Estimates, from a fitted model

For each compound: ML-estimated band gap [eV]; ML-estimated melting point T_m [kelvins]; ML-estimated bulk modulus B [GPa]
Rb2ScBaAg15S11 is 1.42 1184 47.8
KLiBeC4O8 is 4.24 782 36.0
Ge3As2O9 is 4.52 1015 33.7
Mg0.67Mn0.33SiN2 is 4.24 1906 178
La2CdSe4 is 1.92 1625 60
GaN0.96Sb0.04 is 2.45 2073 188
CsTi0.19W1.81O6 is 3.26 1302 77
CoGeSe is 0.43 1281 120